# Estimates from a network trained on simulations for real and hypothetical materials (not first-principles results)

GeNi₂SeSr₂ [No. 4] by ML-DFT-r2SCAN → incompressibility 62 GPa